Estimates, from a fitted model

Worth remembering: V<sub>2</sub>O<sub>2.96</sub>N<sub>0.04</sub> (R-3c, No. 167) has an ML-estimated lattice parameter of 5.777 angstroms.